Machine-learning estimates, not calculations

formula, space group, case, method, remark, result
β-Si₃N₄, -, zinc-vacancy pair (Zn_Si–V_N), ML-estimated HSE06, shallow levels aren't counted, transition level above valence band (+1/-1) 1.25 eV
antiferrodistortive SrTiO₃, -, beryllium-fluorine pair (Be_Ti–F_O), estimated HSE06, -, binding energy (positive if they attract) (Be_Ti(-2) + F_O(+1) → Be_Ti–F_O(-1)) 0.31 eV
anatase TiO2, I41/amd, interstitial F next to interstitial Ni, ML-predicted HSE06, shallow levels aren't counted, transition level below conduction band (0/-1) 0.36 eV
bixbyite In₂O₃, -, silver-vacancy pair (Ag_In–V_In), ML-predicted HSE06, -, binding energy (positive if they attract) (Fermi level at mid-gap) 1.42 eV
h-BN, -, aluminum-indium pair (Al_B–In_B), ML-predicted HSE06, -, binding energy (positive if they attract) (Fermi level at mid-gap) 0.05 eV
CuAu-type In₀.₅Ga₀.₅As, -, "carbon-magnesium pair (C_In–Mg_In), chemically ordered alloy", ML-predicted HSE06, -, binding energy (positive if they attract) (between neutral defects) 1.01 eV
rock-salt MgO, -, zinc-vacancy pair (Zn_Mg–V_O), ML-HSE06, -, binding energy (positive if they attract) (Fermi level at mid-gap) 0.43 eV
hafnon (HfSiO₄), -, tellurium-fluorine pair (Te_O–Fᵢ), surrogate HSE06, -, binding energy (positive if they attract) (Te_O(+2) + F_i(-1) → Te_O–F_i(+1)) 2.56 eV
hexagonal La₂O₃, -, scandium-selenium pair (Sc_La–Se_O), ML-estimated HSE06, -, binding energy (positive if they attract) (Fermi level at mid-gap) 0.72 eV
bulk 2H-WSe₂, -, "molybdenum interstitial migration, q = +3", ML-estimated r2SCAN, -, migration barrier 1.57 eV
wurtzite AlN, -, boron-rhenium pair (B_Al–Re_Al), ML-HSE06, shallow levels aren't counted, transition level above valence band (-1/-2) 5.53 eV
m-HfO₂, -, rhenium-selenium pair (Re_Hf–Se_O), ML-estimated HSE06, shallow levels aren't counted, transition level above valence band (+2/+1) 2.5 eV
C, "Fd3̄m, No. 227", oxygen-carbon pair (O_C–Cᵢ), estimated HSE06, -, binding energy (positive if they attract) (O_C(+1) + C_i(0) → O_C–C_i(+1)) 4.61 eV
zinc-blende InP, -, boron-phosphorus pair (B_In–P_In), ML-predicted HSE06, -, binding energy (positive if they attract) (B_In(0) + P_In(+2) → B_In–P_In(+2)) 0.02 eV
zinc-blende CdTe, -, "fluorine interstitial migration, q = -1", estimated HSE06, -, migration barrier 0.9 eV
quartz (SiO₂), "P3₂21, No. 154", nitrogen-chromium pair (N_O–Crᵢ), ML-predicted HSE06, -, binding energy (positive if they attract) (N_O(-1) + Cr_i(+1) → N_O–Cr_i(0)) 2.08 eV
theta-Al₂O₃, -, phosphorus-vacancy pair (P_O–V_O), surrogate HSE06, -, binding energy (positive if they attract) (P_O(-1) + v_O(0) → P_O–v_O(-1)) 0.48 eV
zinc-blende ZnS, "F4̄3m, No. 216", aluminum-phosphorus pair (Al_Zn–P_Zn), ML-estimated HSE06, -, binding energy (positive if they attract) (between neutral defects) 1.82 eV
CoSi2, Fm-3m, "Cu migration by the vacancy mechanism, fluorite-type, on Si's site, paired with a vacancy of Si", ML-r2SCAN, -, migration barrier 1.68 eV
monoclinic ZrO2, P21/c, Ba on Zr's site next to Se on O's site, ML-estimated HSE06, -, binding energy (positive if they attract) (between neutral defects) 1.94 eV
4H-SiC, "P6₃mc, No. 186", nitrogen-hydrogen pair (N_Si–Hᵢ), ML-estimated HSE06, shallow levels aren't counted, transition level below conduction band (+1/0) 2.06 eV
wurtzite GaN, "P6₃mc, No. 186", strontium-zinc pair (Sr_Ga–Zn_Ga), surrogate HSE06, -, binding energy (positive if they attract) (Sr_Ga(0) + Zn_Ga(-1) → Sr_Ga–Zn_Ga(-1)) 0.42 eV
monoclinic Ga₂O₃, -, molybdenum-fluorine pair (Mo_Ga–Fᵢ), estimated HSE06, -, binding energy (positive if they attract) (between neutral defects) 2.52 eV
zircon-type ZrSiO₄, -, hafnium-phosphorus pair (Hf_Si–P_Zr), ML-HSE06, shallow levels aren't counted, transition level above valence band (+1/-1) 4.56 eV